formula & space group & case & method & result \\
\hline
monoclinic HfBi3Sb3Mo2W3O26 & #5 & - & ML-r2SCAN+rVV10 & predicted band gap 2.6 eV \\
trigonal PbAs2O6 & #162 & temperature: 300 & ML-r2SCAN & mean lattice thermal conductivity with one isotope of each element at 300 K by the Boltzmann equation in r2SCAN 8 W/(m K) \\